Machine-learning estimates, not calculations

| Formula | Symmetry | System | Functional | Remark | Result |
|---|---|---|---|---|---|
| 4H-SiC | No. 186 | F–vacancy complex (F_i–V_C) | estimated HSE06 | shallow levels aren't counted | (3+/2+) CTL above the VBM 0.43 eV |
| InGaZnO4 | No. 10 | Sc–Mg complex (Sc_Ga–Mg_In), ordered arrangement of the alloy atoms | ML-predicted HSE06 | shallow levels aren't counted | (+/0) CTL above the VBM 0.16 eV |